Learned estimates of DFT results (not first-principles results).

face-centered cubic Au, isolated Sb solute atom by ML-DFT (r2SCAN) -> E_sol relative to the pure solute element 0.60 eV
PdIr gate on a-Al2O3 by ML-DFT (r2SCAN) (remark: a learned potential made the glass; this method failed a lab check) -> effective gate work function φm,eff 4.85 eV
monoclinic Zn2V2O7(110)/monoclinic HgCdO2(100) by ML-r2SCAN+rVV10 with HSE06 band edges -> ΔEv (Zn2V2O7 relative to HgCdO2) -1.12 eV
Rb2MgPo3O12 in R-3m by ML-DFT (r2SCAN) -> hole mass 4.6 mₑ
Cs2TaF7 in C2/c, (001) surface, from the bulk band edges by ML-hybrid DFT (HSE06) -> E_vac − E_VBM 9.46 eV
BeGa2Te4 in I-4, tetragonal, tellurium-on-beryllium antisite defect (Te(Be)) by ML-DD-RSH-CAM (remark: further charges may be stable) -> (0/−1) charge transition level above the VBM 1.30 eV
Cu3Sb4Tb3 in I-43d, cubic by ML-DFT (r2SCAN) (remark: 4f levels left out) -> estimated band gap Eg 0.47 eV
Ni2Sn2Zn3 in P63/mmc, hexagonal by ML-DFT (r2SCAN) -> shear modulus G 44.4 GPa
NdSiSe3 in P21/m by ML-r2SCAN+U (remark: without LO-TO splitting) -> highest phonon wavenumber at q = 0 (without LO–TO splitting) 469 cm^-1
Al5LiTe8 in C2, monoclinic by ML-r2SCAN and r2SCAN+rVV10 -> ε_inf 6.79
AuIn3Rh2Zr3 in Pmna, orthorhombic by ML-DFT (r2SCAN) -> shear modulus G 60 GPa
Y3AgPdAu in F-43m by ML-DFT (r2SCAN) -> formation energy -0.69 eV atom⁻¹